Machine-learning estimates, not calculations

Formula  Space group  System  Functional  Remark  Result
zircon-type ZrSiO4  I41/amd  vacancy-assisted diffusion of substitutional tellurium on oxygen sites, q = +2  surrogate r2SCAN  -  migration barrier 3.25 eV
HfO2  Pca21  Al on Hf's site next to interstitial N  estimated HSE06  shallow levels aren't counted  transition level above valence band (0/-1) 3 eV